| crystal | symmetry | theory | interband ε2 (0.5 eV) |
|---|---|---|---|
| DyCo3Ge2 | P312 | ML-r²SCAN | 65 |
| LaPd3Sn | Cmcm, No. 63 | ML-r²SCAN | 69 |
| Sr2Sc2Zn2In2Pt5Rh | P1, No. 1 | ML-r²SCAN | 76 |
| La9Ga5NiRu | Cmmm | ML-r²SCAN | 62 |
| La2Ni3GaSn4 | P-4m2, No. 115 | ML-r²SCAN | 49 |
| La3NiN3Sb2 | P-62m, No. 189 | ML-r²SCAN | 10.3 |
| SrScZn4Au4 | R-3m | ML-r²SCAN | 81 |
| TiNb2GaAs2 | P63/mmc | ML-r²SCAN | 53 |
| Ti4GaGe | P-6, No. 174 | ML-r²SCAN | 46 |
| Al14Cu7Ge15Pd7Pt5 | Pm, No. 6 | ML-r²SCAN | 61 |
| Mn3Cr3In6Cu6N5 | P4/mmm, No. 123 | ML-r²SCAN | 46 |
| La3Ni4Al7 | C2/m, No. 12 | ML-r²SCAN | 82 |
| Ti4V2Nb2W | P-1, No. 2 | ML-r²SCAN | 123 |
| CaSn4Pd6Au6Se3 | P21 | ML-r²SCAN | 62 |
| TaTi12Ir3 | Pmmm, No. 47 | ML-r²SCAN | 91 |
| Ti3RhN2 | P6_3/mmc, No. 194 | ML-r²SCAN | 76 |
| Ca6Cu4Ni8As3P9 | Immm, No. 71 | ML-r²SCAN | 54 |
| Ag14NiGa | Amm2, No. 38 | ML-r²SCAN | 113 |
| Ta2Rh3Zn | P-3m1, No. 164 | ML-r²SCAN | 84 |
| Mg4In2Cu | I4/m, No. 87 | ML-r²SCAN | 111 |
| PdSb | P213 | ML-r²SCAN | 83 |
| Sr2In3 | Immm, No. 71 | ML-r2SCAN+rVV10 | 23.6 |
| BaAgS2 | P4/mmm, No. 123 | ML-r2SCAN+rVV10 | 2.29 |
| Ba2CuGa | R3m, No. 160 | ML-r²SCAN | 44.4 |